Rough figures, taken from calculations and perturbed at random

Within approximate HSE06, a defect pair of Al at the Hf position and W at the Hf position in ordered Hf0.5Zr0.5O2 [Pc, monoclinic] (ordered alloy structure) (remark: some electrons of Al_Hf–W_Hf(-4) may be the host's own; Al_Hf–W_Hf(-4) may not be converged; some electrons of Al_Hf–W_Hf(-5) may be the host's own; Al_Hf–W_Hf(-5) may not be converged) is found to have a transition level (4-/5-) above Ev of 5.39 eV.
A defect pair of Hf at the Al position and the O vacancy in alpha-alumina was studied in approximate HSE06, where its binding energy Eb (positive if bound) for (Hf(Al)–V(O)) (q = 0) from Hf(Al) (q = 0) + V(O) (q = 0) equals 1.82 eV.
Within approximate r2SCAN, migration of the P(Te)–V(Te) pair in zinc blende ZnTe [F-43m, cubic] (singly negative) is found to have a ΔEm for 3D migration of 1.99 eV.
A defect pair of Si at the Hf position and the Li interstitial in m-hafnium oxide was studied in approximate HSE06, where its binding energy Eb (positive if bound) for neutral pair from neutral constituents equals 2.16 eV.
Within approximate HSE06, N on O's site next to a vacancy of Y in cubic Y2O3 [Ia-3] is found to have a binding energy Eb (positive if bound) for (N(O)–V(Y)) (q = +1) from N(O) (q = +2) + V(Y) (q = -1) of 5.33 eV.
Within approximate HSE06, a defect pair of a substitutional Au dopant and a substitutional Se dopant in diamond cubic silicon is found to have a donor level (+/0) below Ec of 0.79 eV.
Within approximate HSE06, Mg on Zr's site next to Y on Zr's site in monoclinic ZrO2 [P21/c] (remark: the host may rearrange around Mg_Zr–Y_Zr(+2); the host may rearrange around Mg_Zr–Y_Zr(+1)) is found to have a double donor level (2+/+) above Ev of 0.22 eV.
A defect pair of Sc at the Al position and the N self-interstitial in wurtzite aluminum nitride was studied in approximate HSE06, where its donor level (+/0) above Ev equals 1.94 eV.
Within approximate HSE06, a defect pair of S at the O position and the F interstitial in quartz (silica) [P3221, trigonal] is found to have an acceptor level (0/-) above Ev of 3.52 eV.
Within approximate HSE06, a defect pair of Ge at the Si position and Sc at the Si position in 4H-silicon carbide is found to have a binding energy Eb (positive if bound) for neutral pair from neutral constituents of -0.46 eV.
Within approximate HSE06, a defect pair of Mg at the Ga position and the Ga self-interstitial in hexagonal gallium nitride (remark: Mg_Ga–Ga_i(+2) has rearranged away from the named sites) is found to have a binding energy Eb (positive if bound) for Fermi energy at mid-gap of 3.83 eV.
A defect pair of Li at the Zn position and the Ga vacancy in IGZO [P2/m, monoclinic] (ordered alloy structure) was studied in approximate HSE06 (remark: the host may rearrange around Li_Zn–v_Ga(+2); Li_Zn–v_Ga can rearrange into a lower defect; the host may rearrange around v_Ga(0); v_Ga can rearrange into a lower defect), where its binding energy Eb (positive if bound) for Fermi energy at the valence band edge equals 3.03 eV.